Approximate values from a learned model for known or invented materials.

We ran ML-HSE06, on the structure from r2SCAN on Sr3W2O9 (space group P2/m) and found that its electronic contribution to the relative permittivity at the HSE06 level is 4.01.
We ran ML-r2SCAN+U and HSE06 on Mg2Nb2O7 (space group P21/c) and found that its high-frequency dielectric constant ε_∞ is 3.82.
When Ca2NiUO6 (space group P3) is calculated with ML-r2SCAN+U and HSE06, the high-frequency dielectric constant ε_∞ is 4.15.
When Y2PbAt2 (space group R-3m) is calculated with ML-HSE06, the high-frequency dielectric constant ε_∞ is 10.9.